Machine-learning estimates, not calculations

Ge(100) grown on LaOF(001) by surrogate r2SCAN+rVV10 => interface separation energy 0.9 J/m2
Pt(111) on a B-terminated VB₂(0001) substrate by surrogate r2SCAN+rVV10 (remark: this method has passed no lab check, and failed one on pairs that react) => work of interfacial separation per unit area 3.8 J/m2
Nb₆C₅(111̄) grown on CoSi₂(110) by surrogate r2SCAN+rVV10 => interface separation energy 3.4 J/m2
LaMg₂(111) grown on Zr(101̄0) by surrogate r2SCAN+rVV10 => interface separation energy 2.5 J/m2
Sb(0001) on Co-ended CoSi(111) (FeSi structure) by surrogate r2SCAN+rVV10 (remark: this method has passed no lab check, and failed one on pairs that react) => work of interfacial separation per unit area 1 J/m2
Pm-3m YbHg(110) on C2/m CuAl(001) by surrogate r2SCAN+rVV10 => interface separation energy 2.5 J/m2
Cu₂O(111) grown on InF₃(011̄2) by surrogate r2SCAN+rVV10 => interface separation energy 1.1 J/m2
Ni₃P(110) grown on KYS₂(101̄4) by surrogate r2SCAN+rVV10 (remark: this method failed a lab check: work of separation) => interface separation energy 1 J/m2